Machine-learning estimates

crystal; symmetry; method; static dielectric constant
V₇(PO₄)₆; P1̄, #2; ML-r2SCAN+U and HSE06; 8.8
LaSb₃S₆; Pc, #7; ML-r2SCANh; 37.1
Al₂SnOCl₆; P2₁/c, #14; ML-r2SCAN and HSE06; 8.0
YSc3NbO8; R-3m; ML-HSE06 hybrid DFT; 24.9
manganese vanadium nickel oxide MnV₃NiO₈; Pca2₁, #29; ML-r2SCAN+U and HSE06; 17.0
MnSnO₃ (manganese metastannate); R3̄, #148; ML-PBEsol+U; 13.0
α-chromic phosphate; -; ML-r2SCAN+U and HSE06; 6.6
Zn2HfGeO6; Pbca; ML-r2SCAN+U, with HSE06's ε∞; 17.3
BaCdAsF; P4/nmm; ML-r2SCAN meta-GGA; 17.1
Li2V2SeS3; P3m1; ML-r2SCAN meta-GGA; 21.1
thallium magnesium tin telluride Tl₂MgSnTe₄; I4̄2m, #121; ML-r2SCAN+rVV10, with PBEsol+U's ε∞; 28.4
Cs2As2S6; Immm; ML-r2SCAN and r2SCAN+rVV10; 6.11